Estimates, from a fitted model

For each compound: ML-estimated coefficient of thermal conductivity [W/m·K]; ML-estimated microhardness [GPa]; ML-estimated volume per atom [Å³]; ML-estimated Young's modulus E [GPa]
Al4BiS8 | 1.09 2.55 22 50
SnCdSb2 | 3.41 2.15 34 48.3
MgSiN2Lu0.002Yb0.018O0.03 | 18.5 16.7 10.8 268
RhTiSb | 14.3 6.4 18.6 155
GeO (germanium monoxide) | 6.4 3.52 15.0 74
Dy2Ho3P5 | 5.4 6.5 22 150
Cs2RbNa2I5 | 0.486 0.245 44 15.3
Zr0.5Y0.5O1.926 | 2.38 12.2 12.9 229